Formula	Space group	Case	Method	Remark	Result
Ta2O5	#63	-	ML-r2SCAN	-	isochoric specific heat at 298 K 0.29 J/(g K)
Ti2Ir2SnAs	Pm	Sn vacancy	ML-HSE06	further charges may be stable	transition level below conduction band (+1/0) 0.9 eV
non-crystalline Si59B11N22H8 (at.%, 2.279 g/cm3)	-	-	ML-r2SCAN+rVV10	a learned potential made the glass; the potential biases the coordination	mean coordination 4
NbPd3Al2	#146	-	ML-r2SCAN	-	sunlight absorbed by an opaque piece 42 %
ScMg4Pd5	#123	-	ML-r2SCAN	-	interband ε2 (0.5 eV) 83
SrNiTiO(PO4)2	#62	-	ML-r2SCAN+U	-	distance to the next conduction band of its spin 0.0 eV
GeAs4S7	#164	-	ML-r2SCAN+SOC	-	conduction spin splitting coefficient α 0.000 eV Å
CoP2	#14	-	ML-r2SCAN+rVV10	-	predicted least direct gap 0.7 eV